Estimated by a model fitted to DFT

3C-SiC [F-43m], C on Si's site next to Cl on C's site / surrogate HSE06 hybrid DFT / binding energy (positive if they attract) (Fermi level at the conduction band's bottom): 2.43 eV
baddeleyite-type hafnium oxide, pair made of S substituting for O and I substituting for O / ML-estimated HSE06 hybrid DFT (remark: shallow levels aren't counted) / transition level above valence band (+3/+1): 2.06 eV
alpha-Al2O3 [R-3c], Sr on Al's site next to a vacancy of Al / ML-HSE06 hybrid DFT / binding energy (positive if they attract) (Sr_Al(-1) + v_Al(-3) → Sr_Al–v_Al(-4)): -0.49 eV
titanium dioxide [P4₂/mnm, #136], V_O-mediated Te_O diffusion, rutile, +2 charge state / estimated HSE06 hybrid DFT / migration barrier: 2.13 eV
α-quartz SiO2 [P3221], Ga on Si's site next to P on O's site / ML-HSE06 hybrid DFT / binding energy (positive if they attract) (Ga_Si(-1) + P_O(-1) → Ga_Si–P_O(-2)): -0.63 eV
β-Si3N4 [P63/m], Si on N's site next to Sn on Si's site / ML-HSE06 hybrid DFT (remark: shallow levels aren't counted) / transition level above valence band (+3/+2): 1.05 eV
bixbyite yttrium oxide, pair made of Zn substituting for Y and Mg substituting for Y / ML-HSE06 hybrid DFT / binding energy (positive if they attract) (Fermi level at the conduction band's bottom): -0.49 eV
h-BN [P63/mmc], Sn on B's site next to interstitial Cu / ML-estimated HSE06 hybrid DFT / binding energy (positive if they attract) (Sn_B(0) + Cu_i(+1) → Sn_B–Cu_i(+1)): 0.97 eV
zinc telluride [F4̄3m, #216], pair made of P substituting for Te and Ag substituting for Zn / ML-estimated HSE06 hybrid DFT (remark: shallow levels aren't counted) / transition level above valence band (-1/-2): 0.72 eV
β-Ga2O3 [C2/m], Ti on Ga's site next to interstitial K / ML-HSE06 hybrid DFT / binding energy (positive if they attract) (Ti_Ga(+1) + K_i(+1) → Ti_Ga–K_i(+2)): -0.32 eV
zirconia [P2₁/c, #14], Al interstitial migration, monoclinic, +3 charge state / surrogate HSE06 hybrid DFT / migration barrier: 2.25 eV
diamond (carbon), pair made of a Co interstitial defect and Zn at a substitutional site / ML-HSE06 hybrid DFT / binding energy (positive if they attract) (Zn_C(0) + Co_i(+1) → Zn_C–Co_i(+1)): 2.16 eV